# ML estimates for real and hypothetical materials (not simulated directly)

Calculations on monolayer Sb2Te3 on TiN(110) with ML-r2SCAN+rVV10 yield a unrelaxed work of separation of 1.6 J/m².

Calculations on Cu2ZnSrSeS3 (Pc, no. 7) with ML-r2SCAN+rVV10 yield an estimated band gap of 0.0 eV.

Calculations on V2FeGe3Se (C2/m, no. 12) with ML-r²SCAN yield an estimated band gap of 0.0 eV.

With ML-r2SCAN with HSE06 band edges, we obtain for a Se vacancy defect (VSe) in La3BeAlSe7 (P63, no. 173) (defect formation energy minimized over growth conditions) (remark: further charges may be stable) a formation energy with Fermi level in mid gap of 0.9 eV.

With ML-HSE, we obtain for a (001)-oriented surface of BaWF5 (C2/c, no. 15) (from the bulk band edges) an ionization energy of 5.1 eV.

Calculations on Mn in the Al matrix (T = 650 K) with ML-r²SCAN yield a free energy of segregation to grain boundaries of -0.1 eV.

Calculations on LuNaSi2O6 (C2/c) with ML-HSE yield an energy of formation of -3.1 eV/atom.

Calculations on monoclinic PbTi3O7(100) with a cubic TiC(100) overlayer with ML-r2SCAN+rVV10 with HSE06 band edges (remark: this method failed a lab check) yield an electron barrier of 1.2 eV.

Calculations on a (100)-oriented surface of MgIn3Sn2 (Cmmm, no. 65) with ML-r²SCAN yield a surface energy of 0.4 J/m2.

Calculations on a GaSb/Cd0.8125Mg0.1875S0.4375Se0.5625 heterostructure on a (001) AlAs0.25Sb0.75 substrate with ML-HSE06 with spin–orbit coupling (remark: this method failed a lab check) yield a hole barrier from the first layer into the second of 1.8 eV.

Calculations on a P vacancy defect (VP) in HgGa4P4Se (R3m, no. 160) with ML-HSE (remark: further charges may be stable) yield a transition level above valence band (+1/0) of 0.7 eV.

With ML-r²SCAN, we obtain for Ti3CrRh2 (P4/mmm, no. 123) a plasma frequency of 3.6 eV.

Calculations on Cs3FeI3Br2F (Pc, no. 7) with ML-r2SCAN+U yield a hole mass of 3 m_e.

Calculations on a (105)-oriented surface of Cs2MgF4 (I4/mmm, no. 139) with ML-r²SCAN yield an ionization energy of 6.5 eV.

With ML-r²SCAN, we obtain for K2CeTe3O12 (R-3m, no. 166) a bulk modulus of 93 GPa.

With ML-r²SCAN, we obtain for the (111) surface of Li3Mg8Sc (C2/m) a surface energy of 0.8 J/m2.

Calculations on amorphous Zr0.58Hf0.42O1.195N0.537 with ML-r²SCAN (remark: a learned potential made the glass) yield a static dielectric constant of 26.

Calculations on a (111)-oriented surface of MgTi8Zn2Ni (I422, no. 97) with ML-r²SCAN yield a surface energy of 1.9 J/m2.

Calculations on Si0.71875Ge0.28125/GaP on Si0.375Ge0.625(001) with ML-HSE06 with spin–orbit coupling (remark: this method failed a lab check) yield a hole barrier from the first layer into the second of 0.3 eV.

Calculations on the LiTaO3(10−10)–Pb(001) interface with ML-r2SCAN+rVV10 with HSE06 band edges yield an electron barrier of 1.1 eV.

Calculations on CsLiY2O4 (Cmcm, no. 63) with ML-r²SCAN (remark: without LO-TO splitting) yield a top optical phonon of 649 cm-1.

With ML-r2SCAN+rVV10, we obtain for amorphous B0.76Ca0.24O0.84N0.36 (remark: a learned potential made the glass) a formation energy of -2.2 eV/atom.

With ML-r2SCAN with HSE06 band edges, we obtain for the In self-interstitial (In(i)) in ordered In1.5Al0.5O3 (R-3, no. 148) (remark: further charges may be stable) a transition level above valence band (+1/0) of 3.3 eV.

With ML-r²SCAN, we obtain for Sr2TaTiGa12Rh (Cmcm, no. 63) an estimated band gap of 0.0 eV.

Calculations on the Si2N2O(110)–Ba(110) interface with ML-r2SCAN+rVV10 with HSE06 band edges yield an electron barrier of 3.1 eV.

Calculations on monolayer h-BN on TiTe2 with ML-r2SCAN+rVV10 yield a unrelaxed work of separation of 0.3 J/m².

With ML-HSE06 with spin–orbit coupling, we obtain for an In0.5625Ga0.4375As0.5625Sb0.4375/Ga0.3125In0.6875As heterostructure on a (001) Si substrate (remark: this method failed a lab check) a hole barrier from the first layer into the second of 0.6 eV.

With ML-r2SCAN+rVV10, we obtain for amorphous Si0.6Mg0.4O1.105N0.33 (remark: a learned potential made the glass) a density of 2.8 g/cm³.

With ML-HSE, we obtain for GaPd2O4 (I41/a, no. 88) an estimated band gap of 0.0 eV.

Calculations on AuSb2Bi (Cmcm, no. 63) with ML-r2SCAN+rVV10 yield a bulk modulus of 69 GPa.

With ML-r²SCAN, we obtain for the (In_Sr + Sr_In) defect complex in Sr7ZnIn7Ga29Ni2 (Cmmm, no. 65) (charge: 0) an energy to exchange two nearby atoms of 0.8 eV.

Calculations on a Ti3Rh5/GaAs(001) Schottky contact with ML-r²SCAN yield an interface energy of 0.9 J/m².